ordered In0.5Al0.5Cl3 [C2] by ML-r²SCAN+rVV10 -> ΔEf -1.66 eV atom⁻¹